Estimates, from a fitted model

# ML-estimated lattice constant a [Å]; ML-estimated volume per atom [Å³]; ML-estimated modulus of elasticity [GPa]; ML-estimated volume modulus [GPa]; ML-estimated total thermal conductivity [W/(m K)]
K2TiBr6 (Fm-3m), 10.43 31 19.3 14.8 0.61
GaNSr (P4/nmm, No. 129), 3.727 18.6 109 69 20
ErLiPb (P-62m, No. 189), 6.63 23 86 56 2.3
Ga2Mg4S5Te2 (P4/mbm, No. 127), 7.29 24 56 46.4 1.8
H6PtN2Br2 (P4/mnc), 7.81 13.1 23.3 18.3 1.7
Na2TiI6O18 (R-3), 10.54 14.7 51 33.1 1.1
B2LaRh2Si (I4/mmm, No. 139), 4.204 14.5 179 170 17
AsPd3Sr (I41md, No. 109), 5.373 18.8 94 93 15
K2RbSi17 (Fd-3m), 13.91 21 119 79 12
NdPtTe (P4/nmm, No. 129), 4.855 25 96 91 4.5
Dy2O2Sb (I4/mmm, No. 139), 3.854 19.5 87 75 15
LaV0.32Ta0.68O4 (I41/a, No. 88), 5.225 14.0 133 120 3.2
O7Se3Si2Y4 (I41/amd, No. 141), 9.71 15.2 142 113 3.2
Cs6Fe2C4SO16 (Fd-3), 10.57 17.5 37.3 34.8 1.2
EuCo0.91Mn0.09S2 (P4/nmm, No. 129), 5.068 20 76 52 1.8
Tb0.89Y0.11RhIn5 (P4/mmm, No. 123), 4.571 23 105 78 46
SSn3 (I-4, No. 82), 5.650 26 45.3 44.7 13
Cs1.9Rb0.1S (Fm-3m, No. 225), 8.67 42 16.3 15.5 0.61
Al2.96Nd0.04O4 (Fd-3m, No. 227), 8.38 9.0 324 226 14
Al3S4 (Fd-3m), 9.75 17.8 111 93 4.8
LaGaSi (I41md), 4.245 22 135 85 3.1
Zn0.3Fe1.7CrO4 (Fd-3m, No. 227), 8.73 10.5 178 180 6.8
RuTe2Ti6 (P-62m, No. 189), 7.57 17.8 161 125 7.2
CuRbTe (P63/mmc, No. 194), 4.490 31 47.1 29.2 2.2